ML-r2SCAN+rVV10 with HSE06 band edges gives the Fe(110)–rock salt-type CaO(110) interface a Schottky barrier Φn of 1.8 eV. ML-HSE06+SOC gives an In0.5Ga0.5As0.4375Sb0.5625/In0.75Al0.125Ga0.125As0.8125Sb0.1875 heterostructure, pseudomorphic on InAs(001) (remark: this method failed a lab check) a valence band step from In0.75Al0.125Ga0.125As0.8125Sb0.1875 to In0.5Ga0.5As0.4375Sb0.5625 of 0.3 eV. ML-r2SCAN+rVV10 predicts that Ca5Ga2P6 (space group Pbam, orthorhombic) (300 K) has an isotopically pure lattice thermal conductivity of 4 W m-1 K-1. ML-r2SCAN+rVV10 gives amorphous 60Ta2O5·30.4ZrO2·9.6SiO2 (remark: a learned potential made the glass) a formation energy per atom of -3.1 eV atom⁻¹. ML-PBEsol gives La9In3O2 (space group P-3m1, trigonal) an enthalpy of formation of -1.1 eV atom⁻¹. ML-r2SCAN predicts that a neutral calcium vacancy (V_Ca) in Ca2NbO4Br (space group Pbcm, orthorhombic) (Ca-rich limit) has a formation energy E_f of 9.8 eV. ML-r2SCAN gives Tl31Sr8Cr7N28 (space group P1) a predicted band-gap energy of 0.0 eV. ML-r2SCAN gives V4SiC3 (space group P6_3/mmc, hexagonal) a predicted band-gap energy of 0.0 eV.